Estimates from a network trained on simulations (not calculations)

With ML-r2SCAN meta-GGA, we obtain for the Ga_Sb–Sb_Ga double antisite in Sb$_{2}$Rh$_{5}$GaB$_{2}$ (space group P4/mbm) (charge: 0) a total energy change on exchanging the positions of two nearby atoms of 0.8 eV.
Calculations on the Ga_Mn–Mn_Ga double antisite in intermetallic MnGa$_{5}$ (space group P6$_{3}$22) (charge: 0) with ML-r2SCAN meta-GGA yield a total energy change on exchanging the positions of two nearby atoms of 1.0 eV.
Calculations on the Sr_Ba–Ba_Sr double antisite in barium strontium yttrium oxide BaSr$_{2}$Y$_{6}$O$_{12}$ (space group P$\bar{6}$) (charge: 0) with ML-r2SCAN meta-GGA yield a total energy change on exchanging the positions of two nearby atoms of 0.2 eV.
With ML-r2SCAN meta-GGA, we obtain for the Ge_Li–Li_Ge double antisite in Li$_{2}$SiGe$_{8}$P$_{9}$ (space group C222$_{1}$) (charge: 0) a total energy change on exchanging the positions of two nearby atoms of 1.2 eV.